Formula, Method, Unrelaxed work of separation W_sep [J/m^2]
ZrSiSe/1L SnSe contact, ML-r²SCAN+rVV10, 0.4
Ir(111)/1L phosphorene contact, ML-r²SCAN+rVV10, 3.4
TiS2/1L PtS2 contact, ML-r²SCAN+rVV10, 0.3
Ir(111)/1L ZrNCl contact, ML-r²SCAN+rVV10, 0.4